Please note that all values here are machine-learned estimates of the indicated method's results, not actual calculations or measurements. Some random noise has been added.

Going by ML-estimated r2SCAN+rVV10, the separation energy per unit area (after relaxation, impurity kept on the side that minimizes the energy) for CuZn(110) deposited over an amount of F equivalent to 0.25 ML on Mg-ended KMgF3(001) (cubic perovskite structure) (remark: this method failed a lab check: a work of adhesion's change between two substrates) should be about 0.5 J/m².
We consider the Au(111)/SrF2(111) (fluorite structure) junction incorporating P at 11.9 atoms per nm² (remark: not checked against measurements), for which the ML-estimated r2SCAN relaxed work of separation is about 0.1 J/m².
System: Tl(0001)/baddeleyite-type ZrO2(-111) with S at an areal density of 13.5 nm^-2 between film and substrate (remark: this method failed a lab check: a work of adhesion's change between two substrates); functional: ML-estimated r2SCAN+rVV10; relaxed work of adhesion: 0.5 J/m².
What does ML-estimated r2SCAN give for the work of separation of Sn(100) on β-gallia-type Al2O3(100) with 1.3e15 Si atoms per square centimetre between them (remark: not checked against measurements)? 0.2 J/m2.
The relaxed separation work obtained with ML-estimated r2SCAN+rVV10 for rock salt-type MgO(110) coated with Ru(0001), with 9.6 atoms of S per square nanometre at the boundary (remark: this method failed a lab check: a work of adhesion's change between two substrates) is 0.84 J/m2.
Question: For a film of Co(0001) on rock salt-type BaO(001) with H at a dose of 1.1e15 cm^-2 at the interface (remark: not checked against measurements), what is the relaxed work of separation (cost per unit area of detaching the film, with the impurity on the more favourable face) in ML-estimated r2SCAN? Answer: 0.8 J/m2.
The ML-estimated r2SCAN+rVV10 result for the relaxed work of separation (cost per unit area of detaching the film, with the impurity on the more favourable face) of Mo(110) in contact with X1 oxyorthosilicate-type La2SiO5(-101) across an interface containing P at 6.2 atoms per nm² (remark: this method failed a lab check: a work of adhesion's change between two substrates) is 0.7 J/m2.
